Note: every value here is a machine-learned estimate of the named method's result; none was calculated or measured. Some random noise has been added.

ML-predicted r2SCAN | an interstitial Cl atom in the interfacial region of Ti3Cu4/Ge(001) (remark: an idealized interface) | segregation energy | -2.9 eV
The stepwise interstitial binding energy obtained with ML-predicted HSE06 for interstitial C attached to the InV cluster in silicon (remark: all defects neutral) is 5.03 eV.
Using ML-predicted r2SCAN+rVV10, we find that the work of separation (relaxed separated slabs minus the joined interface, per unit area, with the impurity on its preferred side) for the Nb(110)/Ta-ended CuAl2-type Ta2B(001) stack with 1.5 atoms of B per square nanometre between the layers (remark: this method has passed no lab check, and failed one on pairs that react) is about 4.9 J/m².
Going by ML-predicted r2SCAN, the segregation energy per dopant atom for substitutional B at the buried interface of HfNi2Si2-covered Si(001) (remark: an idealized interface) should be about -0.7 eV.
Method: ML-predicted HSE06; property: capture energy (drop in energy on adding one neutral interstitial to the neutral cluster); structure: one vanadium atom in an interstitial position attached to a monovacancy with three Ge substituted in its first shell in Si (Fd-3m); value: 3.2 eV.
With exchange and correlation described by ML-predicted HSE06, the defect-defect binding energy for the 1NN complex of O at an interstitial site with the Ta-on-Ga substitution in zinc-blende GaSb (remark: all defects neutral) is 2.47 eV.
If you need the neutral-pair binding energy for Si occupying one O site with As on the Y sublattice as its nearest neighbour in bixbyite Y2O3, ML-predicted HSE06 gives about 5.76 eV.
We consider one Li atom in an interstitial position at the Ge(001) face beneath a layer of Pt2Ge (remark: an idealized interface), for which the ML-predicted r2SCAN best-site segregation energy is -1.0 eV.
ML-predicted r2SCAN+rVV10 predicts the work of separation for the Mo(110)/BaO-ended cubic perovskite-type BaTiO3(001) boundary decorated with C at a dose of 4.7e14 cm^-2 (remark: this method failed a lab check: a work of adhesion's change between two substrates) to be about 1.1 J/m².
